# Properties predicted by machine learning for known or invented materials (not first-principles results)

According to ML-r2SCAN, non-crystalline B0.72Sc0.28OxNy (N/(N+O) = 0.65) (remark: a learned potential made the glass) has a static relative permittivity ε_r of 10.1.
At the ML-r2SCAN with HSE06 band edges level, a substitutional N impurity at the P site in Cd2GeP4 [No. 62] (under the most favorable growth conditions for the defect) (remark: further charges may be stable) shows a defect formation energy E^f for a mid-gap Fermi level of 1.83 eV.
At the ML-r2SCAN level, Dy2Si2O7 [C2/m] shows a static relative permittivity of 8.9.
According to ML-r2SCAN, the amorphous Al2O3/VTi interface (remark: a learned potential made the glass) has a W_sep (unrelaxed) of 3.82 J/m².
According to ML-r2SCAN+rVV10 with HSE06 band edges, the Fe(110)–B-type pentoxide-structured Ta2O5(111) interface has a barrier height Φ_Bn of 0.91 eV.
At the ML-HSE06 level, an As monovacancy in AlCdAsS [No. 160] (remark: further charges may be stable) shows a (0/−) acceptor level above the valence band of 1.53 eV.
According to ML-r2SCAN+U, nickel chromium vanadium oxide (NiCrV4O12) [No. 1] has an effective mass of a hole (m*_h) of 6.2 m0.
According to ML-r2SCAN+rVV10, orthorhombic ZnSiN2(010) on top of cubic CsH(100) (remark: this method failed a lab check) has an interfacial work of separation of 1.03 J/m².
According to ML-r2SCAN+U, lanthanum plutonium oxide (La3PuO8) [No. 63] has an effective mass of electrons of 14.4 m0.
At the ML-r2SCAN with hybrid band edges level, an amorphous Al0.9La0.1O0.91N0.39/Ge7Sn stack (remark: a learned potential made the glass; this method failed a lab check) shows a conduction-band offset (insulator minus the semiconductor) of 2.80 eV.
At the ML-r2SCAN level, barium indium selenide (Ba5In2Se6) [No. 166] shows an estimated E_g of 1.26 eV.
According to ML-r2SCAN with HSE06's shift, non-crystalline Pb0.38Al0.34Hf0.28O1.45 (remark: a learned potential made the glass; this method failed a lab check) has an estimated band gap energy by the Tauc method of 3.46 eV.
At the ML-r2SCAN with HSE06 band edges level, the interface between Hf5Ge3 and InP(100) (remark: this method failed a lab check) shows a barrier height Φ_Bn of 0.40 eV.
At the ML-r2SCAN+rVV10 level, BTe [No. 160] shows a G-modulus of 34.6 GPa.
According to ML-r2SCAN, the amorphous HfO2/W3Zn interface (remark: a learned potential made the glass; this method failed a lab check) has an effective gate work function φ_m,eff of 3.89 eV.
At the ML-r2SCAN+rVV10 level, ordered K0.5Na0.5PbCl3 [No. 166] shows an effective mass of a hole (m*_h) of 2.32 m0.
According to ML-r2SCAN on a learned potential's paths, Se_i diffusion in manganese niobium palladium selenide (MnNbPdSe4) [No. 8] (path: the easiest) has a migration barrier E_m of 0.37 eV.
According to ML-r2SCANh, ordered Hf0.9375Ti0.0625O2 [No. 229] has an enthalpy of formation of -3.74 eV atom⁻¹.
According to ML-r2SCAN, the Y4GaSiTc6(0001) surface [No. 187] has an electron work function of 2.99 eV.
At the ML model of the study of a defect (r2SCAN, against HSE06's band edges) level, a substitutional Si impurity at the B site in B4C [No. 8] (remark: further charges may be stable) shows a formation energy of the defect with the Fermi level at mid-gap, under growth conditions that favour it of 2.20 eV.
According to ML-r2SCAN+rVV10, cubic LaMg(111) on top of β-BaCu4S3(011) (remark: this method failed a lab check) has an interfacial work of separation of 2.35 J/m².
At the ML-r2SCAN level, the (010) face of scandium zirconium nitride (Sc3ZrN4) [No. 13] shows a surface energy per unit area of 1.50 J/m².
At the ML model of a dielectric-dependent hybrid with spin–orbit coupling level, the Bi0.5La0.5LuO3/BaSnO3 heterojunction, (001) orientation, at the in-plane lattice constant of BaZr0.5Ti0.5O3 (remark: this method failed a lab check) shows a valence-band offset (first layer minus the second layer) of 1.59 eV.
At the ML-r2SCAN level, Nb5VPt2 [P-4m2] shows a K_0 of 213 GPa.
According to ML-r2SCAN, the SnTi3Po4O16(100) surface [No. 5] has a VBM depth below vacuum of 6.91 eV.
At the ML-r2SCAN+rVV10 with HSE06 band edges level, the orthorhombic Pt3Ge2(001)/orthorhombic ScAlO3(001) contact (remark: this method failed a lab check) shows a barrier height Φ_Bn of 3.11 eV.
According to ML-r2SCAN+rVV10 with HSE06 band edges, hexagonal InN(10-10) on a monoclinic Li3TaO4(001) substrate has a valence-band offset (film minus the substrate) of 2.05 eV.
At the ML-r2SCAN level, AuAg14Zr3Mg7La14 [No. 12] shows an estimated E_g of 0.00 eV.
According to ML-r2SCAN, Ti2InSnC [R3m] has an estimated E_g of 0.00 eV.
At the ML-r2SCAN+U+rVV10 level, TiBr2·2H2O [No. 12] shows an estimated E_g of 2.10 eV.
At the ML-r2SCAN with HSE06's shift level, amorphous Y54Te46 oxide (remark: a learned potential made the glass; this method failed a lab check) shows an estimated band gap energy by the Tauc method of 3.87 eV.
According to ML-r2SCAN, quasi-harmonic to first order, Zr5Pd10Si16 [F-43m] has an average linear CTE at room temperature (r2SCAN) of 8.6 ppm/°C.